Estimates, from a fitted model

Table. ML-estimated cell parameter a [nm].
cubic CsSm3F10 [No. 225]: 0.855
trigonal MnCaFe4O8 [No. 162]: 0.784
trigonal Mg3Ag2SnAs4 [No. 164]: 0.4830
V2.6Co0.4Si [Pm-3n]: 0.672
tetragonal CeBr4O12 [No. 86]: 0.981
cubic K2RbVF6 [No. 225]: 0.868
cubic SrAlPt2 [No. 225]: 0.5903
Zn2SrMnV2O9 [P-3m1]: 0.737
SrPb2C2O6F2 [R-3m]: 0.5120
tetragonal BaCo2As1.96P0.04 [No. 139]: 0.3951
rhombohedral EuFe12B6 [No. 166]: 0.830
trigonal Au0.5Mo0.5Nd2 [No. 164]: 0.919
LaNi3.3Al1.7 [P6/mmm]: 0.5823
rhombohedral C6H4F5Re2Se4 [No. 148]: 1.099
tetragonal Bi1.49Sb0.51YO4Cl [No. 123]: 0.3844
cubic Mg2Co3As [No. 227]: 0.653
cubic CsVTeO6 [No. 227]: 1.071
hexagonal Ti3GaN2 [No. 194]: 0.2997
tetragonal Nb8Mo [No. 139]: 0.4721
tetragonal CdC4N8H6 [No. 88]: 1.160
CsSnBr1.53Cl1.47 [Pm-3m]: 0.5454
MgAg4Sb2 [R-3m]: 0.4718
cubic Cd0.96Zn0.04Te [No. 216]: 0.665
cubic V4Ca2H [No. 227]: 0.987